These calculated values have been blurred a little, so none is exact.

For B substituting for Ga or In at the In0.25Ga0.75N/GaN(0001) interface (at a coverage of 2.85 × 10¹⁴ atoms cm⁻²), approximate HSE06 hybrid DFT gives the interfacial segregation energy relative to bulk GaN as about -0.63 eV.
Density functional theory with approximate r2SCAN meta-GGA puts the interfacial segregation energy relative to bulk Al0.25Ga0.75As for Si substituting for Al or Ga at the Al0.25Ga0.75As/GaAs(001) interface (at a coverage of 1.56 × 10¹⁴ atoms cm⁻²) at -0.03 eV.
For reference, the approximate r2SCAN meta-GGA interfacial segregation energy relative to bulk In0.5Ga0.5As for Te substituting for As or P at the In0.5Ga0.5As/InP(001) interface (at a coverage of 0.72 × 10¹⁴ atoms cm⁻²) is about 0.09 eV.
With the approximate HSE06 hybrid DFT functional, the interfacial segregation energy relative to bulk InP for C substituting for As or P at the In0.5Ga0.5As/InP(001) interface (at a coverage of 1.43 × 10¹⁴ atoms cm⁻²) works out to about -0.22 eV.
Turning to Te in place of Ge or Si at the interface of Si0.5Ge0.5 on Si(110) (1.19×10¹⁴ per cm²) (remark: the alloy is an ordered stand-in), the approximate HSE06 hybrid DFT solute segregation energy ΔE_seg referenced to a bulk-like site in Si amounts to -0.03 eV.
Question: For interstitial O at the Ge/Si(110) interface (at a coverage of 1.59 × 10¹⁴ atoms cm⁻²), what is the solute segregation energy ΔE_seg referenced to a bulk-like site in Ge in approximate r2SCAN meta-GGA? Answer: -1.51 eV.
Note on Mg in place of Al or Ga at the interface of Al0.5Ga0.5As on GaAs(001) (1.56×10¹⁴ per cm²): interfacial segregation energy relative to bulk Al0.5Ga0.5As with approximate HSE06 hybrid DFT is 0.05 eV.
As for aluminum occupying Ge or Si lattice sites at the interface of germanium on (001)-oriented silicon (at a coverage of 0.84 × 10¹⁴ atoms cm⁻²), the solute segregation energy ΔE_seg referenced to a bulk-like site in Ge with approximate r2SCAN meta-GGA comes out at 0.07 eV.
Note on Te substituting for As or P at the In0.5Al0.5As/InP(001) interface (at a coverage of 0.72 × 10¹⁴ atoms cm⁻²): interfacial segregation energy relative to bulk InP with approximate r2SCAN meta-GGA is about 0.0 eV.
The entry for N substituting for P at the In0.5Al0.5P/In0.5Ga0.5P(001) heterointerface (at a coverage of 1.55 × 10¹⁴ atoms cm⁻²) records the approximate HSE06 hybrid DFT interfacial segregation energy relative to bulk In0.5Ga0.5P as -0.70 eV.
For substitutional Al on Ge or Si sites at the Ge/Si0.25Ge0.75(001) interface (at a coverage of 1.59 × 10¹⁴ atoms cm⁻²) (remark: the alloy is an ordered stand-in), we find the approximate HSE06 hybrid DFT solute segregation energy ΔE_seg referenced to a bulk-like site in Ge to be about 0.0 eV.
If approximate r2SCAN meta-GGA is used for In replacing Ge or Si at the interface between Si0.75Ge0.25 and the Si(001) substrate (at a coverage of 0.84 × 10¹⁴ atoms cm⁻²) (remark: the alloy is an ordered stand-in), the resulting solute segregation energy ΔE_seg referenced to a bulk-like site in Si is -0.06 eV.
The interfacial segregation energy relative to bulk GaAs obtained with approximate HSE06 hybrid DFT for S substituting for As at the Al0.5Ga0.5As/GaAs(001) heterointerface (at a coverage of 1.56 × 10¹⁴ atoms cm⁻²) is about -0.14 eV.
The solute segregation energy ΔE_seg referenced to a bulk-like site in Si that approximate r2SCAN meta-GGA assigns to GaP on Si(001) with C incorporated on Si sites at the interface (at a coverage of 0.84 × 10¹⁴ atoms cm⁻²) is about -0.40 eV.
The approximate HSE06 hybrid DFT functional places the interfacial segregation energy relative to bulk InP for Al substituting for Ga or In at the In0.5Ga0.5As/InP(001) interface (at a coverage of 1.43 × 10¹⁴ atoms cm⁻²) at 0.00 eV.
